Q: What does ML-r2SCAN give for a (110)-oriented LaBO3 surface [Pna21, No. 33]?
A: The valence band maximum below the vacuum level is 5.54 eV.

Task: estimate the ML-r2SCAN result for a (010)-oriented GdCu3O3 surface [Pccn, No. 56].
Answer: valence band maximum below the vacuum level 4.49 eV

Task: estimate the ML-r²SCAN+U+rVV10 result for a (001)-oriented RbNiO2 surface [C2/m, No. 12].
Answer: valence band maximum below the vacuum level 3.21 eV

Q: What does ML-r2SCAN give for the (010) surface of Pd4OF6 [P212121]?
A: The valence band maximum below the vacuum level is 6.54 eV.

Task: estimate the ML-r2SCAN result for the (010) surface of YBi2MnO6 [P1].
Answer: valence band maximum below the vacuum level 4.80 eV

Q: What does ML-r²SCAN+rVV10 give for the (100) surface of Ga8SbAs7 [F-43m]?
A: The valence band maximum below the vacuum level is 4.95 eV.

Q: What does ML-r2SCAN give for the (110) surface of Cs2ZrO3 [Cmcm]?
A: The valence band maximum below the vacuum level is 3.28 eV.

Q: What does ML-r2SCAN give for a (100)-oriented α-SrAl2O4 surface?
A: The valence band maximum below the vacuum level is 5.23 eV.